These calculated values have been blurred a little, so none is exact

compound, symmetry, case, method, remark, result
silicon, -, complex of a single Au atom replacing Si and Al at a site normally held by Si at nearest-neighbour separation, approximate HSE06, -, binding energy (positive if they attract) (Al_Si(-1) + Au_Si(0) → Al_Si–Au_Si(-1)) 0.73 eV
4H-SiC, -, carbon atom occupying a silicon site paired with a Ge_Si substitution, approximate HSE06, -, pair binding energy (C_Si(0) + Ge_Si(0) → C_Si–Ge_Si(0)) 0.16 eV
germanium, -, nearest-neighbour configuration of Sb occupying one Ge site and the F_i defect, approximate HSE06, -, binding energy for E_F pinned at the conduction band's bottom 0.46 eV
zinc-blende CdTe, F-43m, first-neighbour pair formed by the Cl_Te substitutional defect and one H atom in an interstitial position, approximate HSE06, -, reaction energy gain for Cl_Te(+1) + H_i(-1) → Cl_Te–H_i(0) 1.45 eV
"Hf0.5Zr0.5O2 in hafnia's polar orthorhombic form, with Hf and Zr in alternate (001) planes", -, nearest-neighbour configuration of the W-on-Hf substitution and a single Y atom replacing Zr, approximate HSE06, -, binding energy of the pair in charge state -2 0.22 eV
polar orthorhombic HfO2, -, extra O atom between lattice sites immediately neighbouring the H_i defect, approximate HSE06, the host may rearrange around O_i(+2), binding energy when E_F lies at the host's own trapped hole's level -0.97 eV
zinc-blende GaAs, -, Se substituting for As next to substitutional Te on the As sublattice, approximate HSE06, -, binding energy of the complex formed via Se_As(+1) + Te_As(+1) → Se_As–Te_As(+2) 0.06 eV
alpha-Al2O3, R-3c, Si substituting for Al beside Ge substituting for Al, approximate HSE06, -, binding energy (positive if they attract) (Ge_Al(-1) + Si_Al(-1) → Ge_Al–Si_Al(-2)) 1.12 eV